Estimates, from a fitted model

Columns: ML-estimated heat conductivity [W/(cm K)]; ML-estimated average volume per atom [Å^3]
In$_{0.19}$Al$_{0.81}$As is 0.126, 23.6
InAs$_{0.36}$P$_{0.64}$ is 0.180, 26.2
MnBaSb is 0.0230, 30.8
Mg$_2$Ge$_{0.9}$Si$_{0.1}$ (Fm-3m, #225) is 0.0420, 21.7
AsCl$_3$H$_2$Rb$_2$ (P-1, #2) is 0.0063, 25.9
Ag$_3$PdIn$_3$Se$_8$ is 0.0058, 24.0
ZnCd$_2$O$_3$ (R-3m, #166) is 0.0443, 12.12
NaTe$_2$As is 0.0089, 29.6
SrH$_2$S$_2$ is 0.0391, 20.2
SiC$_2$Se$_2$ is 0.092, 21.9
ErTlTe$_2$ is 0.0094, 33.3
Ir$_2$Al$_3$Mg$_7$Pr$_3$O$_{24}$ is 0.0321, 11.33
KScW2O8 (C2/c) is 0.0291, 13.01
CsTm2Ag2I9 is 0.00292, 39.4
BiNaSeO is 0.0092, 20.6
VPr$_2$Cs$_3$O$_7$ is 0.0083, 20.1
CdSnN2 is 0.294, 15.05
SeO1.9N0.1 is 0.0180, 14.79
Na0.97K0.03F is 0.112, 12.73
I$_2$O$_3$ is 0.0193, 18.17
LaTi$_2$CsO$_6$ is 0.0177, 13.47
Mg2Ge0.52Si0.48 is 0.0407, 21.5
CsY$_{0.98}$Er$_{0.02}$F$_4$ is 0.0168, 18.51
TcAg$_3$O$_5$ is 0.0099, 14.41